# Predictions of a model fitted to DFT for materials that may not exist (not calculations)

formula & theory & remark & n-type barrier height [eV] \\
\hline
TaIr3/β-Ga2O3(001) interface & ML-r2SCAN with HSE06 band edges & this method failed a lab check & 0.5 \\
CaSn3/GaSb(001) interface & ML-r2SCAN with HSE06 band edges & this method failed a lab check & 0.1 \\
TaPt2/H-terminated diamond(001) interface & ML-r2SCAN with HSE06 band edges & this method failed a lab check & 4.9 \\
Nb3Pb on AlGaN2(10-10) & ML-r2SCAN with HSE06 band edges & this method failed a lab check & 1.8 \\